Estimates for ideal, clean interfaces

With estimated r2SCAN+rVV10, we obtain for VN(100) [Fm-3m] on BaPbO₃(001) [Imma] (remark: this method failed a lab check: work of separation) a W_sep of 3.3 J/m^2. With estimated r2SCAN+rVV10, we obtain for FePd(101) [P4/mmm] on Fe₃Al₂Si₄(001) [Cmcm] a W_sep of 3.6 J/m^2. With estimated r2SCAN+rVV10, we obtain for Bi(0001) bonded to RuO₂(110) (remark: this method has passed no lab check, and failed one on pairs that react) a W_sep of 0.9 J/m^2. Calculations on ZrSi(010) [Cmcm] on Sc₄C₃(100) [I-43d] with estimated r2SCAN+rVV10 (remark: this method failed a lab check: work of separation) yield a W_sep of 2.2 J/m^2. Calculations on Ce(001) bonded to MgGa₂O₄(001) with estimated r2SCAN+rVV10 (remark: this method failed a lab check: a work of adhesion's change between two substrates) yield a W_sep of 1.6 J/m^2. With estimated r2SCAN+rVV10, we obtain for BaSe(100) [Fm-3m] on ScAlCO(01-12) [R-3m] a W_sep of 0.5 J/m^2. With estimated r2SCAN+rVV10, we obtain for Ce(111) bonded to La-ended La₂SiO₅(010) (remark: this method failed a lab check: a work of adhesion's change between two substrates) a W_sep of 1.4 J/m^2. Calculations on YI₃(0001) [R-3] on BaF₂(111) [Fm-3m] with estimated r2SCAN+rVV10 yield a W_sep of 0.2 J/m^2. Calculations on Ti₃AlC(100) [Pm-3m] on Cu₃Ge(001) [Pmmn] with estimated r2SCAN+rVV10 yield a W_sep of 3 J/m^2. Calculations on AlInN₂(010) [Pmc2₁] [wurtzite (10-10)] on AlN(11-20) [P6₃mc] with estimated r2SCAN+rVV10 yield a W_sep of 1.8 J/m^2. Calculations on TaIr₃(111) [Pm-3m] on PtSe₂(0001) [P-3m1] with estimated r2SCAN+rVV10 yield a W_sep of 1.9 J/m^2. Calculations on BaZrO₃(110) [Pm-3m] on BeS(110) [F-43m] with estimated r2SCAN+rVV10 yield a W_sep of 1.5 J/m^2. With estimated r2SCAN+rVV10, we obtain for Cu₃Au(111) bonded to NiGe(011) (remark: this method has passed no lab check, and failed one on pairs that react) a W_sep of 2.3 J/m^2. Calculations on YSi₂(001) [I4₁/amd] on NdScO₃(101) [Pnma] with estimated r2SCAN+rVV10 (remark: this method failed a lab check: work of separation) yield a W_sep of 1.5 J/m^2. Calculations on Nb₃Sn(110) [Pm-3n] on GeTe(110) [Fm-3m] with estimated r2SCAN+rVV10 (remark: this method failed a lab check: work of separation) yield a W_sep of 3.4 J/m^2. Calculations on Pm-3m TiRe(111) on Pnma Ca2Ge(100) with estimated r2SCAN+rVV10 (remark: this method failed a lab check: work of separation) yield a W_sep of 2.2 J/m^2. Calculations on RuTe₂(100) [Pa-3] on Na₃OCl(100) [Pm-3m] with estimated r2SCAN+rVV10 yield a W_sep of 0.8 J/m^2. With estimated r2SCAN+rVV10, we obtain for SrF₂(111) [Fm-3m] on La₂O₂S(0001) [P-3m1] a W_sep of 1.3 J/m^2. Calculations on NaRhO₂(0001) [R-3m] on Na₂HgO₂(001) [I4/mmm] with estimated r2SCAN+rVV10 yield a W_sep of 0.8 J/m^2. Calculations on Ir(111) on LaPO4(010) (monazite structure) with estimated r2SCAN+rVV10 (remark: this method failed a lab check: a work of adhesion's change between two substrates) yield a W_sep of 0.7 J/m^2. With estimated r2SCAN+rVV10, we obtain for Im-3m Nb(110) on I-42d AgAlTe2(110) (remark: this method failed a lab check: work of separation) a W_sep of 2.1 J/m^2. With estimated r2SCAN+rVV10, we obtain for Au₂O₃(110) [Fdd2] on HgCdTe₂(100) [P-4m2] [zincblende (110)] a W_sep of 1.7 J/m^2. Calculations on BiFeO₃(11-20) [R3c] on GdGaO₃(001) [Pnma] with estimated r2SCAN+rVV10 yield a W_sep of 3.3 J/m^2. With estimated r2SCAN+rVV10, we obtain for Im-3m Cr(110) on P21/m NbSe3(001) a W_sep of 2.5 J/m^2. Calculations on Re(10-11) [P6₃/mmc] on Cu₂ZnSnSe₄(100) [I-4] with estimated r2SCAN+rVV10 (remark: this method failed a lab check: work of separation) yield a W_sep of 2.9 J/m^2. With estimated r2SCAN+rVV10, we obtain for TiW(110) [Fd-3m] [bcc (110)] on Bi(01-12) [R-3m] a W_sep of 2.6 J/m^2. With estimated r2SCAN+rVV10, we obtain for Cu₃Au(111) bonded to SrO-ended SrTiO₃(001) (remark: this method failed a lab check: a work of adhesion's change between two substrates) a W_sep of 0.8 J/m^2. With estimated r2SCAN+rVV10, we obtain for Ia-3 Mg3P2(110) on F-43m CdS(110) a W_sep of 1.6 J/m^2. Calculations on F-43m CdSe(110) on Fm-3m PbS(110) with estimated r2SCAN+rVV10 yield a W_sep of 0.9 J/m^2. Calculations on Ru(0001) [P6₃/mmc] on Rh(100) [Fm-3m] with estimated r2SCAN+rVV10 yield a W_sep of 5.2 J/m^2. With estimated r2SCAN+rVV10, we obtain for NbAs₂(20-1) [C2/m] on LiZnN(100) [F-43m] (remark: this method failed a lab check: work of separation) a W_sep of 1.3 J/m^2. Calculations on HfTe₅(010) [Cmcm] on Ti₃AlC₂(0001) [P6₃/mmc] with estimated r2SCAN+rVV10 yield a W_sep of 2.3 J/m^2.